SrScF₄ in #140
functional: ML-r2SCAN+U and HSE06
electronic part of the relative permittivity (εel): 2.46

non-crystalline Si₀.₆₃Mg₀.₂₃Zr₀.₁Y₀.₀₄OxNy (N/(N+O) = 0.15)
functional: ML-r2SCAN+rVV10
remark: a learned potential made the glass
gravimetric density: 3.08 g/cm³